Estimates, from a fitted model

For each compound: ML-estimated band-gap energy [eV]; ML-estimated Youngs modulus [GPa]
Al0.9Ga0.1As0.5Sb0.5 = 1.58 87
Cr0.94Au0.06Br3 = 1.40 27.9
Ba2In2HgPbO8 = 2.16 111
AgIn0.85Al0.15O2 = 2.58 101
Li3YB2O6 = 6.74 116
FeGeN3Zn = 1.89 186
BaNa2Si2Te6 = 1.81 24.3
BaFMgTe = 2.39 58
LaSe0.04Te0.96Cl = 1.73 72
Mo2NO11Sb3 = 2.63 65
Ag2Ge0.1Se3Sn0.9 = 0.82 31.9
Bi1.55Sb0.45Te2S = 0.27 48.8
Cu1.92O0.96N0.102Cl0.018 (Pn-3m) = 2.46 28.6
LaAlAg4As2O10 = 2.90 76
Ga0.08In1.92MnNiO6 = 1.62 195
Br3NTb2 (Ibam) = 3.21 45.3